A fitted model's guesses for materials that may not exist (not first-principles results):

formula  space group  case  functional  remark  result
LaCu3Ge5Te2Se6S4  P-3m1, No. 164  -  ML-r2SCAN+rVV10  -  enthalpy of formation -0.47 eV/atom
HfTi7Ga3N3O2  P4/mmm, No. 123  -  ML-r2SCAN  -  electrical resistivity at 300 K 55 μΩ-cm
FeZnSi2  Cmcm  (001) surface  ML-r2SCAN  -  E_vac − EF 4.54 eV
In0.9375Ga0.0625As/GaAs0.75P0.25 on GaP(110)  -  -  ML-HSE06+SOC  this method failed a lab check  VBM of In0.9375Ga0.0625As relative to GaAs0.75P0.25 0.56 eV
TaNb2Ir  Ama2, No. 40  -  ML-r2SCAN  without LO-TO splitting  ω_max(Γ) 287 cm⁻¹
non-crystalline Nb–P–Se (17 at.% Nb, 31 at.% P and 52 at.% Se)  -  -  ML-r2SCAN with HSE06's shift  a learned potential made the glass; this method failed a lab check  estimated Tauc gap 1.44 eV
A15 W  -  Hf in dilute solid solution  ML-r2SCAN  -  solution energy E_sol (elemental solute reference) 0.24 eV
NaFe2F6  P42nm, No. 102  calculated at 300 K  ML-r2SCAN+U  -  phonon thermal conductivity of the isotopically pure crystal 2.77 W/m-K
In0.75Al0.25As/In0.6875Ga0.3125As0.3125P0.6875 heterojunction on InP(001)  -  -  ML-HSE06+SOC  this method failed a lab check  CBM of In0.6875Ga0.3125As0.3125P0.6875 relative to In0.75Al0.25As 0.04 eV
La2RhPtGe4  R3  -  ML-r2SCAN  -  shear modulus of elasticity 41.6 GPa
Yb2Fe3O7  P63/mmc  (20-21) surface  ML-r2SCAN  -  E_vac − EF 4.40 eV
Os (0001) in contact with CeO2 (110) (fluorite structure)  -  -  ML-r2SCAN+rVV10 with HSE06 band edges  -  n-SBH 0.83 eV
SnMoSe5  P3, No. 143  -  ML-r2SCAN and r2SCAN+rVV10  -  static εr 13.0
La7ScAl8O24  Pm-3m, No. 221  -  ML-r2SCAN  -  static εr 32.3
Sc2TaVPt12  Fm-3m, No. 225  -  ML-r2SCAN  -  bulk elastic modulus 245 GPa
KLiMgSiTe4  P21/c  -  ML-HSE06  -  enthalpy of formation -0.79 eV/atom
Ca12Bi4PN3  Im-3m, No. 229  -  ML-r2SCAN+rVV10  without LO-TO splitting  ω_max(Γ) 475 cm⁻¹
Ga3Ge2Sb2As5  Fmm2, No. 42  -  ML-r2SCAN+rVV10  -  estimated energy gap 0.09 eV
Si3Ba on amorphous ZrO2  -  -  ML-r2SCAN  a learned potential made the glass  work of separation W_sep without relaxation 1.58 J m-2
ZrSb2  Pnma  -  ML-r2SCAN  -  electrical resistivity at 300 K 55 μΩ-cm
non-crystalline Sb–Te–Se–S (29 at.% Sb, 30 at.% Te, 24 at.% Se and 17 at.% S)  -  -  ML-r2SCAN+rVV10  a learned potential made the glass  Young's modulus (Y) 20.2 GPa
crystalline Ti3Mo/amorphous HfSiO4 interface  -  -  ML-r2SCAN  a learned potential made the glass  work of separation W_sep without relaxation 3.26 J m-2
Hf3VC4  R-3m, No. 166  neutral missing carbon atom, C-rich conditions  ML-r2SCAN  -  defect formation energy 0.31 eV
VZn7  Fm-3m  -  ML-r2SCAN  -  estimated energy gap 0.00 eV